Surrogate-model predictions

compound & symmetry & case & method & pair binding energy (Al$_{Ge}$ (q = -1) + Zn$_{Ge}$ (q = -2) → (Al$_{Ge}$-Zn$_{Ge}$) (q = -3), positive if bound) [eV] \\
\hline
diamond-cubic Ge & Fd-3m & Al on Ge's site next to Zn on Ge's site & ML-estimated HSE06 & -0.93 \\